Rough figures, taken from calculations and perturbed at random.

When LiO (10-12) with a cubic BN (110) overlayer is treated with approximate r2SCAN+rVV10, the work of separation per unit area is about 1.6 J/m².
Our approximate r2SCAN+rVV10 estimate of the work of separation per unit area for 4H SiC (11-20) with a K2S3 (010) overlayer is about 1.5 J/m².
For the work of separation per unit area of WTe2 (001) with a TmTl (110) overlayer, approximate r2SCAN+rVV10 yields 0.62 J/m².
The approximate r2SCAN+rVV10 result for the work of separation per unit area of rhombohedral MoS2 (0001) with a CeO2 (111) overlayer is about 0.52 J/m².
When rhombohedral BaTiO3 (11-20) with a SiS2 (110) overlayer is treated with approximate r2SCAN+rVV10, the work of separation per unit area is 0.3 J/m².
In approximate r2SCAN+rVV10, the work of separation per unit area associated with TeO2 (101) with a cubic GaN (110) overlayer is about 0.50 J/m².
The table lists the approximate r2SCAN+rVV10 work of separation per unit area for CrI3 (0001) with a TiTe2 (0001) overlayer (remark: this method failed a lab check: work of separation) as 0.4 J/m².
In the case of Ru (0001) in contact with IrO2 (110) (rutile type) (remark: this method failed its lab check), the interface separation energy from approximate r2SCAN+rVV10 is about 3.3 J/m².
The value we adopt for the approximate r2SCAN+rVV10 work of separation per unit area of P4/mmm NbIr(110) on P21/m HfSe3(001) (remark: this method failed a lab check: work of separation) is 2.30 J/m².
Based on approximate r2SCAN+rVV10, the interface separation energy for K(110) on C-ended WC(0001) (tungsten carbide structure) is estimated at 1.69 J/m².
The approximate r2SCAN+rVV10 functional places the work of separation per unit area for Nb2GaC (0001) with a Sn (110) overlayer at about 3.6 J/m².
The approximate r2SCAN+rVV10 value of the interface separation energy for Mg (0001) in contact with Sc2O3 (110) (bixbyite type) (remark: this method failed a lab check: a work of adhesion's change between two substrates) is about 1.1 J/m².
When orthorhombic BaTiO3 (010) with a MgAg (110) overlayer (remark: this method failed a lab check: work of separation) is treated with approximate r2SCAN+rVV10, the work of separation per unit area is about 1.41 J/m².
The approximate r2SCAN+rVV10 data give the work of separation per unit area for I-42d ZnCN2(110) on P63mc GaN(10-10) as about 1.0 J/m².
Evaluating the interface separation energy for Pt (111) in contact with MgSiN2 (100) (β-NaFeO2 type) (remark: this method failed its lab check) with approximate r2SCAN+rVV10 gives about 2.92 J/m².
